Estimates, from a fitted model

Columns: ML-estimated fundamental band gap [eV]; ML-estimated coefficient of linear thermal expansion [ppm/K]; ML-estimated highest optical phonon frequency [cm⁻¹]; ML-estimated isotropic shear modulus [GPa]; ML-estimated melting point [K]
InHg4As2.7Br3.3: 1.73 23 250 12 650
CsPdBr0.16Cl2.84: 1.98 33 350 7.2 727
Ga3SiNa3Se8: 2.82 16 460 13 954
KAg3S2: 1.29 27 250 14 1069
Lu0.5Sc0.5CoO3: 1.42 10 700 100 2014
K2Pd0.6Ni0.4Br4: 1.51 42 270 7.2 703
Ir0.9Ni0.1Si3As3 [Cm, No. 8]: 1.18 6.7 460 69 1372
CsPb2Br4Cl: 3.82 36 180 7.5 729
Y3TeCl3O6: 3.74 13 740 38 1564
BiOBr0.89I0.11: 2.26 22 490 22 885
Cd3Bi6S10Cl [Pnma, No. 62]: 1.36 15 290 21 1082
La8In2Se15: 1.54 14 220 28 1660
TmAl3CuB6O16: 3.61 5.6 1400 90 1542
Cs2NaYbI6: 2.44 33 150 6.8 903
Na2H10C9N8: 4.18 30 3100 7.9 459
Bi0.9Y0.1VO4: 2.66 9 920 36 1240